Rough figures, taken from calculations and perturbed at random.

Turning to Ta₂C in contact with c-BN(110) (remark: this method failed its lab check), the approximate r2SCAN with HSE06 band edges n-type SBH amounts to about 3.03 eV.
[approximate r2SCAN (Ansatz, on VASP's structure)] The Φ_Bn shift for the C-for-Si substitution in layer 1 of a-Y₀.₃₃Si₀.₆₇/Si interface sample 2 (site 3, NN: 2 Y + 3 Si) is -0.3 eV.
Our approximate HSE06 estimate of the site energy inside Si₀.₇₅Ge₀.₂₅ with respect to that inside Si for N substituting for Ge or Si at the Si₀.₇₅Ge₀.₂₅/Si(110) heterointerface (at a coverage of 1.19 × 10¹⁴ atoms cm⁻²) (remark: another sort of site lies lower; the alloy is an ordered stand-in) is -0.22 eV.
In the approximate r²SCAN description of oxygen-site fluorine adjacent to oxygen-site nitrogen in quartz-type germanium(IV) oxide (remark: F_O–N_O(+1) has rearranged away from the named sites; F_O–N_O(0) has rearranged away from the named sites), the (0/+1) donor level above the valence band is about 0.07 eV.
With the approximate r2SCAN+rVV10 with HSE06 band edges functional, the valence band lineup (film measured from the substrate) for I-42d MgSiAs2(001) on R-3m NaScO2(10-11) works out to 2.44 eV.
The binding energy (Pt_Si⁻¹ + S_Si⁺¹ → (Pt_Si–S_Si)⁰, energy released on pairing) that approximate r²SCAN assigns to substitutional platinum adjacent to substitutional sulfur in diamond cubic elemental silicon is 1.61 eV.
As for tetragonal ZrO₂(101) with a NdCuS₂(001) overlayer (remark: 4f levels left out), the conduction band lineup (film measured from the substrate) with approximate r2SCAN+rVV10 with HSE06 band edges comes out at about -0.2 eV.
